ML-HSE06 predicts that a Sr$_\text{Cs}$ center in Cs$_{3}$IO$_{5}$ (#63) (remark: further charges may be stable) has an E$_{c}$ − ε(0/+1) of 1.15 eV.

ML-HSE06 gives interstitial Gd in GdNbO4 (P2/c) (remark: further charges may be stable) an E$_{c}$ − ε(0/+1) of 0.92 eV.

ML-DD-RSH-CAM predicts that a V$_\text{Sb}$ center in half-Heusler YPtSb (remark: further charges may be stable) has an E$_{c}$ − ε(0/+1) of 0.57 eV.

ML-DD-RSH-CAM gives a Rh$_\text{Be}$ center in HgBeSe$_{2}$ (#33) (remark: further charges may be stable) an E$_{c}$ − ε(0/+1) of 1.31 eV.